## Cu2O2S2UY [P4mm]
ML-DFT-r2SCAN results
effective mass of electrons: 0.6 m_0

## Ba3PSb [Pnma]
ML-r2SCAN+rVV10 results
effective mass of electrons: 0.6 m_0

## I6PaSr [C2/c]
ML-r2SCAN+rVV10 results
effective mass of electrons: 15 m_0

## KO8V3 [Pc]
ML-r2SCAN+rVV10 results
effective mass of electrons: 3 m_0

## AgCrMnO4 [P4122]
ML-r2SCAN+U results
effective mass of electrons: 2.0 m_0

## C32H36Cl2N4O4Tc [P-1]
ML-r2SCAN+rVV10 results
effective mass of electrons: 20 m_0

## K2YV6FeB2O22 [P-1]
ML-r2SCAN+rVV10 results
effective mass of electrons: 16 m_0

## F5GaNi [I-42d]
ML-r2SCAN+U results
effective mass of electrons: 5 m_0

## F10H6N2Si26 [P-1]
ML-r2SCAN+rVV10 results
effective mass of electrons: 0.7 m_0

## Ca3H12Lu4O3 [Cmc21]
ML-DFT-r2SCAN results
effective mass of electrons: 1.1 m_0

## Nb2O6S [P-4m2]
ML-r2SCAN+rVV10 results
effective mass of electrons: 1.1 m_0

## Cs3K9Rb4Se8 [P-4m2]
ML-r2SCAN+rVV10 results
effective mass of electrons: 0.3 m_0

## Ba2Ga2O5 [P4/mmm]
ML-DFT-r2SCAN results
effective mass of electrons: 0.3 m_0

## CsMgPdF5 [Imma]
ML-DFT-r2SCAN results
effective mass of electrons: 4 m_0

## Na4BiInO6 [C2]
ML-HSE06 with spin-orbit coupling where it matters, over all directions results
effective mass of electrons: 0.4 m_0

## LaO18Pb6Ta [C2/c]
ML-r2SCAN+U results
effective mass of electrons: 0.4 m_0